amorphous iron-silicon-phosphorus (60 at.% Fe, 15 at.% Si and 25 at.% P)
functional: ML-r2SCAN meta-GGA
remark: a learned potential made the glass
formation energy per atom: -0.13 eV atom⁻¹

amorphous Zr30.4Hf7.1O37.5N25
functional: ML-r2SCAN+rVV10
remark: a learned potential made the glass
formation energy per atom: -2.83 eV atom⁻¹

amorphous Ca52Pb48 oxide
functional: ML-r2SCAN+rVV10
remark: a learned potential made the glass
formation energy per atom: -2.12 eV atom⁻¹

amorphous Ti40Y60
functional: ML-r2SCAN meta-GGA
remark: a learned potential made the glass
formation energy per atom: 0.24 eV atom⁻¹

amorphous Zr47Si27Al21Hf5 oxide
functional: ML-r2SCAN+rVV10
remark: a learned potential made the glass
formation energy per atom: -3.37 eV atom⁻¹

amorphous Al14.8Ti9.2Y6.6Si6.3O63.1
functional: ML-r2SCAN+rVV10
remark: a learned potential made the glass
formation energy per atom: -3.33 eV atom⁻¹

amorphous sodium-silicon-carbon-nitrogen (23 at.% Na, 42 at.% Si, 12 at.% C and 23 at.% N, ρ = 2.808 g/cm³)
functional: ML-r2SCAN+rVV10
remark: a learned potential made the glass
formation energy per atom: -0.39 eV atom⁻¹

amorphous Ga19Nb15O66
functional: ML-r2SCAN+rVV10
remark: a learned potential made the glass
formation energy per atom: -2.42 eV atom⁻¹

amorphous niobium-oxygen (86 at.% Nb and 14 at.% O, ρ = 2.122 g/cm³)
functional: ML-r2SCAN+rVV10
remark: a learned potential made the glass
formation energy per atom: -0.30 eV atom⁻¹

amorphous Si21.1Sr10.9Al7O55.5N5.5
functional: ML-r2SCAN+rVV10
remark: a learned potential made the glass
formation energy per atom: -2.97 eV atom⁻¹

amorphous Si0.512N0.488:H (18 at.% H, ρ = 2.149 g/cm³)
functional: ML-r2SCAN+rVV10
remark: a learned potential made the glass
formation energy per atom: -0.67 eV atom⁻¹

amorphous Cu75La16Hf9
functional: ML-r2SCAN meta-GGA
remark: a learned potential made the glass
formation energy per atom: -0.09 eV atom⁻¹